Formula, Symmetry, System, Method, Result
tetragonal Bi2AmO4I, P4/mmm, temperature: 300 K, ML-r2SCAN+rVV10, κ_lat without phonon-isotope scattering 5.3 W/mK
monoclinic PbGeTeSe, Cm, temperature: 300 K, ML-r2SCAN+rVV10, κ_lat without phonon-isotope scattering 1.24 W/mK
triclinic C14H16CuN8O10, P-1, temperature: 300 K, ML-r2SCAN+rVV10, κ_lat without phonon-isotope scattering 1.72 W/mK
triclinic Na4SrCa3Sb4, P-1, temperature: 300 K, ML-DFT-r2SCAN, κ_lat without phonon-isotope scattering 1.09 W/mK
SrRhTeO6, P-31c, temperature: 300, ML-DFT-r2SCAN, "average lattice thermal conductivity κ_L at 300 K without isotope scattering (Boltzmann transport equation, r2SCAN) 6.8 W/mK"
triclinic Hf3TeS2O15, P1, temperature: 300 K, ML-DFT-r2SCAN, κ_lat without phonon-isotope scattering 1.23 W/mK
rhombohedral ZnAlAsS, R3m, -, ML-DFT-r2SCAN, "average lattice thermal conductivity κ_L at 300 K without isotope scattering (Boltzmann transport equation, r2SCAN) 18.6 W/mK"
Ce3CuGeTe7, P63, at 300 K, ML-DFT-r2SCAN, κ_lat without phonon-isotope scattering 0.96 W/mK
orthorhombic Mg2BeSi2Se4S3, Pnma, temperature: 300 K, ML-r2SCAN+rVV10, κ_lat without phonon-isotope scattering 4.7 W/mK
MgHgZn2O4, I-42m, -, ML-DFT-r2SCAN, "average lattice thermal conductivity κ_L at 300 K without isotope scattering (Boltzmann transport equation, r2SCAN) 4.7 W/mK"
orthorhombic Li3NiO3, Pnnm, temperature: 300, ML-DFT-r2SCAN, "average lattice thermal conductivity κ_L at 300 K without isotope scattering (Boltzmann transport equation, r2SCAN) 7.5 W/mK"
monoclinic NiP2O6 (nickel metaphosphate), C2/m, temperature: 300 K, ML-DFT-r2SCAN, κ_lat without phonon-isotope scattering 7.6 W/mK